ML estimates for materials that may not exist (not first-principles results).

R-3m RbDyO2(0001) on P3121 GaAsO4(0001) by ML-r2SCAN+rVV10 with HSE06 band edges (remark: 4f levels left out) => hole barrier from RbDyO$_2$ into GaAsO$_4$ 3.40 eV
MgO(100) [Fm$\bar{3}$m]/CsCl(110) [Pm$\bar{3}$m] stack by ML-r2SCAN+rVV10 with HSE06 band edges => hole barrier from MgO into CsCl 1.00 eV
Pnnm InS(010) on Fm-3m YN(100) by ML-r2SCAN+rVV10 with HSE06 band edges => hole barrier from InS into YN -0.95 eV
Ga$_2$O$_3$(01$\bar{1}$2) [R$\bar{3}$c]/CdF$_2$(111) [Fm$\bar{3}$m] stack by ML-r2SCAN+rVV10 with HSE06 band edges => hole barrier from Ga$_2$O$_3$ into CdF$_2$ 1.59 eV
ZnSnAs$_2$(110) [I$\bar{4}$2d]/ZnSe(110) [F$\bar{4}$3m] stack by ML-r2SCAN+rVV10 with HSE06 band edges => hole barrier from ZnSnAs$_2$ into ZnSe 0.99 eV
Ar(110) [Fm$\bar{3}$m]/MoSe$_2$(0001) [P6$_3$/mmc] stack by ML-r2SCAN+rVV10 with HSE06 band edges => hole barrier from Ar into MoSe$_2$ -5.73 eV
KBr(100) [Fm$\bar{3}$m]/PrN(100) [Fm$\bar{3}$m] stack by ML-r2SCAN+rVV10 with HSE06 band edges (remark: 4f levels left out) => hole barrier from KBr into PrN -3.49 eV
Li$_2$Se(110) [Fm$\bar{3}$m]/SrCaSi(001) [Pnma] stack by ML-r2SCAN+rVV10 with HSE06 band edges => hole barrier from Li$_2$Se into SrCaSi -2.62 eV
Pm-3m SrTiO3(100) on I4/mcm Ba3SiO5(001) by ML-r2SCAN+rVV10 with HSE06 band edges => hole barrier from SrTiO$_3$ into Ba$_3$SiO$_5$ -1.09 eV
BaF$_2$(111) [Fm$\bar{3}$m]/SeO$_2$(100) [P4$_2$/mbc] stack by ML-r2SCAN+rVV10 with HSE06 band edges => hole barrier from BaF$_2$ into SeO$_2$ 0.06 eV
MgF$_2$(100) [P4$_2$/mnm]/WSe$_2$(0001) [P6$_3$/mmc] stack by ML-r2SCAN+rVV10 with HSE06 band edges => hole barrier from MgF$_2$ into WSe$_2$ -6.22 eV
Sr$_2$ZnN$_2$(001) [I4/mmm]/Bi$_2$MoO$_6$(110) [Pca2$_1$] stack by ML-r2SCAN+rVV10 with HSE06 band edges => hole barrier from Sr$_2$ZnN$_2$ into Bi$_2$MoO$_6$ 2.43 eV